Machine-learning estimates, not calculations

fcc Pd(111) on antifluorite Li2O(111) | ML-estimated r²SCAN+rVV10 (remark: this method failed a lab check: work of separation) | work of separation W_sep 0.83 J m⁻²